Machine-learning estimates, not calculations

* tetragonal Mo₅Si₃(100) on AlB2-type ThNi₂(0001): ML-r2SCAN+rVV10 work of separation 4.53 J/m²
* Ag(001)/shcherbinaite-type V₂O₅(001): ML-r2SCAN+rVV10 (remark: this method failed a lab check: a work of adhesion's change between two substrates) work of separation 0.85 J/m²
* body-centered cubic W(110) on orthorhombic Rb₂Se₃(010): ML-r2SCAN+rVV10 (remark: this method failed a lab check: work of separation) work of separation 2.04 J/m²
* Fm-3m ScS(100) on Fm-3m KI(100): ML-r2SCAN+rVV10 (remark: this method failed a lab check: work of separation) work of separation 0.2 J/m²
* Cu3Au-type NbIr₃(111) on delafossite PtCoO₂(0001): ML-r2SCAN+rVV10 work of separation 6.46 J/m²
* scheelite-type CaZnF₄(001) on tetragonal Na₂HgO₂(001): ML-r2SCAN+rVV10 work of separation 0.43 J/m²
* P63mc Ru7B3(0001) on C2221 Y3TaO7(110): ML-r2SCAN+rVV10 (remark: this method failed a lab check: work of separation) work of separation 2.35 J/m²
* trigonal Sc₂C(0001) on tetragonal Ta₃B₂(110): ML-r2SCAN+rVV10 work of separation 3.75 J/m²
* rhombohedral SrCN₂(011̄2) on orthorhombic RuAs₂(010): ML-r2SCAN+rVV10 work of separation 0.68 J/m²
* F-43m BeS(100) on P213 OsSi(110): ML-r2SCAN+rVV10 work of separation 1.48 J/m²
* full-Heusler Co₂FeAl(110) on hexagonal Zr₅Si₃(101̄0): ML-r2SCAN+rVV10 work of separation 4 J/m²
* hexagonal YCu₅(0001) on cubic PbSe(100): ML-r2SCAN+rVV10 (remark: this method failed a lab check: work of separation) work of separation 1.76 J/m²
* tetragonal Cu₂HgSiTe₄(001) on tetragonal AgInS₂(101): ML-r2SCAN+rVV10 work of separation 0.49 J/m²
* cubic ThN(100) on tetragonal WO₃(001): ML-r2SCAN+rVV10 (remark: this method failed a lab check: work of separation) work of separation 2.6 J/m²
* tetragonal Cu₂CdSiTe₄(001) on pyrite-type PtAs₂(100): ML-r2SCAN+rVV10 work of separation 0.89 J/m²
* ζ-Fe2N-type W₂C(010) on hexagonal C(0001): ML-r2SCAN+rVV10 work of separation 1.07 J/m²